ML-r2SCAN+rVV10 and r2SCAN predicts that Ag1 Mg2 Sc1 Se4 (Cm, no. 8) has an elastic modulus c11 of 83 GPa. ML-r2SCAN+rVV10 gives P1 Sr1 (P-62m, no. 189) an elastic modulus c11 of 91 GPa. ML-r2SCAN+rVV10 gives Ca1 La3 Se6 Y2 (C2/m, no. 12) an elastic modulus c11 of 123 GPa. ML-r²SCAN gives Ag4 Ho3 O4 S4 Y1 (I-42m, no. 121) an elastic modulus c11 of 173 GPa. ML-r²SCAN predicts that O5 Te1 Tl4 (P-1, no. 2) has an elastic modulus c11 of 49 GPa. ML-r²SCAN gives LaScO3 (P-1) an elastic modulus c11 of 208 GPa. ML-r²SCAN gives TaMnIr4 (F-43m) an elastic modulus c11 of 409 GPa. ML-r2SCAN+U predicts that Mn1 O5 P1 V1 (P-1, no. 2) has an elastic modulus c11 of 188 GPa. ML-r²SCAN predicts that Al4 Au3 Fe1 (P4mm, no. 99) has an elastic modulus c11 of 183 GPa. ML-r²SCAN gives Au3 W4 (C2/m, no. 12) an elastic modulus c11 of 348 GPa. ML-r²SCAN predicts that Ba2 Ga5 In1 La3 (P-6m2, no. 187) has an elastic modulus c11 of 83 GPa. ML-r²SCAN predicts that Y2Rh3Ir (R-3m) has an elastic modulus c11 of 292 GPa. ML-r²SCAN predicts that Mg2GeSb (Cm) has an elastic modulus c11 of 80 GPa. ML-r²SCAN gives Al1 Ni4 P1 Pd1 (I-4m2, no. 119) an elastic modulus c11 of 281 GPa. ML-r²SCAN gives Co1 Mn1 P2 (P63/mmc, no. 194) an elastic modulus c11 of 275 GPa. ML-r²SCAN gives Au6 Cu3 In2 Mg4 Pd3 (Amm2, no. 38) an elastic modulus c11 of 164 GPa. ML-r²SCAN predicts that Ca9 Rh16 Ru4 Sr2 (Pm-3m, no. 221) has an elastic modulus c11 of 159 GPa. ML-r²SCAN predicts that TaNi2Mg (Fm-3m) has an elastic modulus c11 of 226 GPa. ML-r²SCAN predicts that Al1 Y3 (Pm-3m, no. 221) has an elastic modulus c11 of 88 GPa. ML-r²SCAN predicts that In1 La2 P3 Rh4 (P-4m2, no. 115) has an elastic modulus c11 of 207 GPa. ML-r²SCAN predicts that Ag1 Ba1 Ga2 Sn1 (Imm2, no. 44) has an elastic modulus c11 of 84 GPa. ML-r²SCAN gives Ti3ZrN (C2/m) an elastic modulus c11 of 232 GPa. ML-r²SCAN gives Sc3Al2GaCu6 (P-31m) an elastic modulus c11 of 201 GPa. ML-r²SCAN gives C1 Ga2 Ir1 Si1 V7 (I4/mcm, no. 140) an elastic modulus c11 of 359 GPa.